Values estimated by a neural network for known or invented materials (not first-principles results)

NbIr3(111) [Pm-3m]/copper antimony disulfide (001) [Pnma] contact
functional: ML-r2SCAN+rVV10 with HSE06 band edges
remark: this method failed a lab check
Schottky barrier height for electrons: 0.7 eV

GdIn10N13Y2 (P21, No. 4)
functional: ML-DFT-r2SCAN
formation enthalpy: -0.5 eV atom⁻¹

Li2O (P-62m, No. 189), (10-12) surface
functional: ML-DFT-r2SCAN
surface energy: 0.8 J m-2

AtNScTa (P-3m1, No. 164), (0001) surface
functional: ML-DFT-PBEsol
work function Φ: 3.7 eV

Cl2CuO6 (P21, No. 4)
functional: ML-DFT-HSE06
predicted band gap Eg: 3.7 eV

CeLiP7Sr4Zn4 (R3m, No. 160)
functional: ML-DFT-r2SCAN
mean κ_lat at 300 K with no phonon–isotope scattering (r2SCAN phonon BTE): 4 W/m-K

Cs2RbCdSnTe8 (P1)
functional: ML-r2SCAN+rVV10
formation enthalpy: -0.7 eV atom⁻¹

BeCd3Se4 (I-42m, No. 121)
functional: ML-HSE06+D3
formation enthalpy: -0.7 eV atom⁻¹

FeGePRuY (P3m1, No. 156)
functional: ML-DFT-r2SCAN
formation enthalpy: -0.7 eV atom⁻¹

Ni2MnCu (Fm-3m), (110) surface
functional: ML-RPBE
E_ads(H) from RPBE: -0.6 eV

CuAu(101) bonded to hafnium silicate (100)
functional: ML-r2SCAN+rVV10
remark: this method failed a lab check
work of separation W_sep: 0.8 J m-2

Ba4Pa6Mn10Ge3O36 (P2)
functional: ML-DFT-HSE06
electronic dielectric constant: 4.2

Dy2InRh9Sm3Sn2 (Cmmm, No. 65), (201) surface
functional: ML-DFT-r2SCAN
surface energy: 1.4 J m-2

yttrium disilicide (001) [I41/amd] on a Mg3Nb6O11(01-12) [P-3m1] substrate
functional: ML-r2SCAN+rVV10
remark: this method failed a lab check
work of separation W_sep: 1.8 J m-2

Bi3CrF12Tl2 (I4/mcm, No. 140)
functional: ML-r2SCAN+U
formation enthalpy: -2.5 eV atom⁻¹

Br5ClCs6 (C2/m, No. 12)
functional: ML-r2SCAN+rVV10
effective mass of a hole (m*h): 5 mₑ

Ba2Sr4ZnBiAs5 (Cmc21), at 300 K
functional: ML-r2SCAN+rVV10
isotope-pure lattice thermal conductivity (LTC): 1.2 W/m-K

F6H2Pu (Cmc21, No. 36)
functional: ML-r2SCAN+rVV10
me*: 29 mₑ

Cr3CuSe5 (Pna21, No. 33), (102) surface
functional: ML-DFT-r2SCAN
work function Φ: 5.3 eV

amorphous Hf73Ta21Al6 oxide
functional: ML-r2SCAN with HSE06's shift
remark: a learned potential made the glass; this method failed a lab check
predicted Tauc gap: 5.0 eV

a-Mg0.47Hf0.41Zr0.12O1.37N0.1
functional: ML-r2SCAN+rVV10
remark: a learned potential made the glass
formation energy E_f: -3.2 eV atom⁻¹

CoSiTa (F-43m, No. 216), Al_{Si} defect
functional: ML-r2SCAN with HSE06 band edges
remark: further charges may be stable
(0/-1) acceptor level above the valence band: 0.1 eV

Hf (P63/mmc), dilute Ag solute
functional: ML-DFT-r2SCAN
solution energy relative to the elemental solute: 0.4 eV

a-HfSiO4/Zr3Nb interface
functional: ML-DFT-r2SCAN
remark: a learned potential made the glass
unrelaxed work of separation: 2.8 J m-2

ML arsenene supported on lead(111)
functional: ML-r2SCAN+rVV10 with HSE06 band edges
remark: this method failed a lab check
Schottky barrier height for electrons: 0.6 eV

Cd3Ni2Ti (Fd-3m, No. 227), Ni diffusion via vacancies, path: the easiest
functional: ML-r2SCAN on a learned potential's paths
E_mig: 1.3 eV

bilayer SiSe2
functional: ML-r2SCAN+rVV10
remark: this method failed a lab check
ideal work of separation: 0.25 J m-2

a-ZnO-P2O5-In2O3 (molar ratio 80.2:16.8:3)
functional: ML-r2SCAN+rVV10
remark: a learned potential made the glass
density (d): 4.6 g/cc

Cl6InPrRb2 (P21/c, No. 14)
functional: ML-r2SCAN+rVV10
effective mass of a hole (m*h): 1.5 mₑ

FeBS2O (P1)
functional: ML-r2SCAN, quasi-harmonic to first order
average linear CTE at 300 K (r2SCAN): 10 10⁻⁶/K

Ag4GeO6Si (C2/c, No. 15)
functional: ML-DFT-r2SCAN
me*: 0.5 mₑ

SnGe2Si (I-42d), interstitial Ca
functional: an ML model of the study of a defect (r2SCAN, against HSE06's band edges)
remark: further charges may be stable
E_f(defect) at EF = (EV + EC)/2 for the most favorable chemical potentials: 3.0 eV